Learned estimates of DFT results for real and hypothetical materials (not simulated directly):

With ML-r²SCAN, we obtain for the (001) Ag2ZnGeSeS3 surface in Cm a surface energy of 0.40 J/m².

With ML-r²SCAN, we obtain for the (110) surface of SrAs2 in I4122 a surface energy of 0.47 J/m².